Values estimated by a neural network for real and hypothetical materials.

With an ML model of the study of adsorption in HSE06+D4 (starting from r2SCAN+rVV10's structures), we obtain for the (100) surface of K6CaCl8 in Fm-3m a CO adsorption energy (HSE06+D4) of -0.24 eV.
Calculations on a (100) slab of tetragonal Y₂Ag₃ZnAl₄ intermetallic in P4̄m2 with ML-r2SCAN yield a r²SCAN adsorption energy of H₂O of -0.86 eV.
Calculations on a (130) slab of orthorhombic ZrSiO₄ (zirconium silicate) in Cmcm with an ML model of the study of adsorption in HSE06+D4 (starting from r2SCAN's structures) yield an OH adsorption energy (HSE06+D4) of 1.46 eV.
With ML-r2SCAN, we obtain for the (20-21) surface of Cs2Mo3P3 in P-6m2 a ΔE_O* (r2SCAN) of -0.78 eV.
Calculations on a (132) slab of orthorhombic rhodium tin antimonide Rh₄SnSb in Cmcm with an ML model of the study of adsorption in HSE06+D4 (starting from r2SCAN's structures) yield a F adsorption energy (HSE06+D4) of -0.08 eV.
Calculations on a (001) slab of tetragonal Co₄IrY₄ intermetallic in I4/mmm with ML-r2SCAN yield a r²SCAN adsorption energy of OH of -2.18 eV.
Calculations on a (103) slab of monoclinic aluminum gallium arsenide Al₃GaAs₂ in P2₁/m with an ML model of the study of adsorption in HSE06+D4 (starting from r2SCAN's structures) yield a H adsorption energy (HSE06+D4) of -0.30 eV.
With an ML model of the study of adsorption in HSE06 (starting from r2SCAN's structures), we obtain for a (100) slab of cubic yttrium tantalum carbide YTa₃C₄ in Pm3̄m a ΔE_S* (HSE06) of -1.54 eV.
Calculations on a (130) slab of orthorhombic zirconium tin nitride Zr₄SnN₂ in Cmcm with an ML model of the study of adsorption in HSE06+D4 (starting from r2SCAN's structures) yield a C adsorption energy (HSE06+D4) of 1.36 eV.
With an ML model of the study of adsorption in HSE06+D4 (starting from r2SCAN's structures), we obtain for a (201) slab of monoclinic niobium nickel sulfide Nb₂NiS₅ in C2/m an OH adsorption energy (HSE06+D4) of 0.75 eV.
Calculations on the (20-1) surface of Co3Li4 in C2/m with ML-RPBE yield an E_ad of H using RPBE of -0.35 eV.
With ML-r2SCAN, we obtain for the (101) surface of TiB2O5 in Pbcn a ΔE_H* (r2SCAN) of 0.12 eV.
Calculations on the (10-13) surface of LaPt2Si in P63/mmc with an ML model of the study of adsorption in HSE06+D4 (starting from r2SCAN+rVV10's structures) yield a CO adsorption energy (HSE06+D4) of -1.60 eV.
With ML-r2SCAN, we obtain for a (011̄) slab of triclinic Si₅Sn₁₂Pd₁₀ in P1 a r²SCAN adsorption energy of OOH of 2.82 eV.
Calculations on a (100) slab of monoclinic PtO (platinum(II) oxide) in C2/m with ML-BEEF-vdW, on RPBE's structures yield a S adsorption energy (BEEF-vdW) of -0.41 eV.
Calculations on a (112̄3) slab of rhombohedral tantalum chromium carbide TaCrC₂ in R3̄m with ML-RPBE yield an E_ad of O using RPBE of -0.23 eV.
With ML-RPBE, we obtain for the (001) surface of MgNi6Si2 in P4/mmm an E_ad of C using RPBE of 2.33 eV.
With an ML model of the study of adsorption in HSE06 (starting from r2SCAN's structures), we obtain for a (101̄0) slab of hexagonal cesium iron telluride Cs₃Fe₁₅Te₁₇ in P6₃/m a ΔE_H* (HSE06) of -0.15 eV.
With ML-RPBE, we obtain for a (001) slab of tetragonal NiGa₃ intermetallic in P4/nmm an E_ad of H using RPBE of 0.21 eV.
With ML-r2SCAN, we obtain for a (101̄3) slab of hexagonal Co₂Si (dicobalt silicide) in P6₃/mmc a ΔE_N* (r2SCAN) of -0.43 eV.
With ML-RPBE, we obtain for the (10-14) surface of La3Ni2 in R-3 an E_ad of N using RPBE of -1.92 eV.
Calculations on a (310) slab of monoclinic Ba₂AuIn₃ intermetallic in Cm with ML-r2SCAN yield a ΔE_S* (r2SCAN) of -2.12 eV.
With an ML model of the study of adsorption in HSE06+D4 (starting from r2SCAN's structures), we obtain for a (100) slab of cubic Zr₆NiGa intermetallic in Pm3̄ a H adsorption energy (HSE06+D4) of -1.24 eV.
Calculations on a (101̄) slab of triclinic Sc₂CuNiPd₄ intermetallic in P1 with ML-BEEF-vdW, on RPBE's structures yield a BEEF-vdW-computed energy of adsorption for CH₃ of 0.48 eV.